All results below come from a machine-learned surrogate that estimates what the named method would give; none is a calculation or measurement. Some random noise has been added.

Modelling the Ag(001)/bixbyite-type Sc2O3(110) interface with F at an areal density of 3.7 nm^-2 (remark: not checked against measurements) with estimated r2SCAN, one finds that the relaxed adhesion energy (work per area to split the interface, minimized over which surface keeps the impurity) is 1.09 J/m².
The estimated r2SCAN+rVV10 prediction for the work of separation (relaxed, with the impurity staying on whichever surface gives the lower energy) of the Ag(111)/ZrO2(-111) (baddeleyite structure) junction incorporating a sheet density of 4.5e14 F atoms per cm² (remark: this method failed a lab check: a work of adhesion's change between two substrates) is 1.1 J/m2.
Using estimated r2SCAN+rVV10, we find that the relaxed separation work for C-ended tungsten carbide-type WC(0001) coated with Ru(0001), with B impurities at 6.8e14 cm⁻² at the boundary (remark: this method has passed no lab check, and failed one on pairs that react) is about 3.2 J/m².
Next is F at an interstitial site in the interfacial region of ScCo (relaxed from COD 1523971)/SiGe(001) (remark: an idealized interface), where estimated r2SCAN puts the interface segregation energy (referenced to the dopant inside the semiconductor, negative if the best interface site attracts it) at -2.5 eV.
Property: capture energy (drop in energy on adding one neutral interstitial to the neutral cluster); system: a single Zn interstitial trapped by the dopant-decorated vacancy BiV in germanium; estimated HSE06 value: 3.60 eV.
The predicted relaxed separation work (lower of the values for leaving the impurity on the film or on the substrate) for the Co(0001)/SrO-ended cubic perovskite-type SrTiO3(001) stack with Zr at an areal density of 4.0 nm^-2 between the layers (remark: not checked against measurements), using estimated r2SCAN, is about 1.3 J/m².
For Cl at an interstitial site directly beside Se substituting for O in α-Al2O3, estimated HSE06 gives the pair binding strength (energy by which the neutral pair lies below its separate neutral constituents) as 0.44 eV.
The estimated r2SCAN functional places the interfacial work of separation (both surfaces relaxed, impurity retained by the one that binds it more strongly) for Sb(0001) bonded to Nb-ended NbB2(0001) (aluminium diboride structure) with Cl impurities at 5.5e14 cm⁻² in between (remark: not checked against measurements) at about 0.1 J/m².
